Q: What does ML-r2SCAN+rVV10 give for a film of cubic KCl(100) on GaSe(0001) [P6₃/mmc] (remark: this method failed a lab check)?
A: The work per unit area to separate the interface into two free surfaces is 0.19 J m-2.